Surrogate-model predictions

Calculations on the Ti_Si-V_Zr pair in zircon (ZrSiO4) with surrogate HSE06 yield a complex binding energy for total charge -2 of 0.66 eV. Calculations on Be atom at an interstitial site in charge state +2 in orthorhombic YF3 with ML-estimated r2SCAN yield a kinetic barrier to long-range diffusion of 0.93 eV.